Formula	Space group	System	Functional	Remark	Result
Ru3Re on an a-SiO2 substrate	-	-	ML-DFT (r2SCAN)	a learned potential made the glass	work of separation W_sep without relaxation 0.93 J m-2
crystalline Os on an a-ZrO2 substrate	-	-	ML-DFT (r2SCAN)	a learned potential made the glass	work of separation W_sep without relaxation 1.74 J m-2
N48 Os1 W23	C222	-	ML-DFT (r2SCAN)	-	hole effective mass 1.97 mₑ
O9 P3 Pr4 Si4	R3	substitutional C on the P site	ML-r2SCAN+rVV10 with HSE06 band edges	further charges may be stable; 4f levels left out	trap level Et − Ev (1+/0) 0.14 eV